Machine-learning estimates, not calculations

Compound & Method & Ideal work of separation (W_sep) [J/m²] \\
\hline
TaIrTe4 (001)/TaB (111) & ML-predicted r2SCAN+rVV10 & 1.15 \\
Cu (100)/TiRu (100) & ML-predicted r2SCAN+rVV10 & 3.46 \\
Ni2Ge (100)/TaB (010) & ML-predicted r2SCAN+rVV10 & 4.56 \\
TaGe2 (10-11)/Au (100) & ML-predicted r2SCAN+rVV10 & 2.48 \\